Throughout this document, values are a machine-learned model's estimates of what the named functional would produce, not calculations or measurements. Some random noise has been added.

Question: For Cd on Si's site next to F on Si's site in diamond cubic Si (Fd-3m), what is the binding energy (positive if they attract) (between neutral defects) in ML-estimated hybrid DFT (HSE06)? Answer: 2.5 eV.
Note on the Rh(111)/LiGaO$_2$(010) stack with 7.5 atoms of S per square nanometre between the layers (remark: not checked against measurements): relaxed film-substrate work of separation with ML-estimated DFT (r2SCAN) is 0.18 J m-2.
ML-estimated hybrid DFT (HSE06) | the vacancy-dopant cluster Al2V in diamond cubic Si (Fd-3m, no. 227) after capturing interstitial Co (remark: all defects neutral) | interstitial-to-cluster binding energy | 2.3 eV
The relaxed separation work (lower of the values for leaving the impurity on the film or on the substrate) obtained with ML-estimated DFT (r2SCAN) for Ir(001) bonded to Nb$_2$C(01-11) with S at 7.3 atoms per nm² in between (remark: not checked against measurements) is about 1.4 J m-2.
Modelling the complex formed by As on the Ga site and Re on the Ga site in GaN with ML-estimated hybrid DFT (HSE06), one finds that the binding energy (energy cost of separating the pair) for neutral defects is 0.27 eV.
Using ML-estimated r2SCAN+rVV10, we find that the work of separation for a layer of Cu(111) on a substrate of B-terminated NbB$_2$(0001) with O at a dose of 9.3e14 cm^-2 sandwiched between them (remark: this method has passed no lab check, and failed one on pairs that react) is 1.23 J m-2.
Going by ML-estimated r2SCAN+rVV10, the relaxed separation energy per unit area for Ag(111) in contact with MoSi$_2$(001) across an interface containing O at 0.85 monolayer coverage (remark: this method has passed no lab check, and failed one on pairs that react) should be 0.3 J m-2.
The ML-estimated hybrid DFT (HSE06) functional places the complex binding energy (energy cost of separating the pair) for neutral pair from neutral constituents for Cl on O's site next to Mo on Sn's site in rutile SnO2 (P42/mnm) at 2.1 eV.
